# Approximate values from a learned model for materials that may not exist (not calculations)

ML-r2SCAN run on CdZnO2 [I-42d], (110) surface finished: ionization potential = 5.83 eV
ML-r2SCAN run on (120) Cu2CaSiSeS3 surface [No. 31] finished: ionization potential = 4.72 eV
ML-r2SCAN run on AgAl5S8 [F-43m], (110) surface finished: ionization potential = 6.01 eV
ML-r2SCAN run on Pb(CO3)2 [P-6], (12-31) surface finished: ionization potential = 7.54 eV
ML-r2SCAN run on PbLa2Te4 [I-42d], (112) surface finished: ionization potential = 5.05 eV
ML-r2SCAN run on (01-13) CsAg3S2 surface [No. 164] finished: ionization potential = 4.66 eV
ML-r²SCAN+rVV10 run on (11-20) Cs3Rb2AgP2 surface [No. 194] finished: ionization potential = 1.58 eV
ML-r2SCAN run on (2-10) YWN2 surface [No. 2] finished: ionization potential = 2.35 eV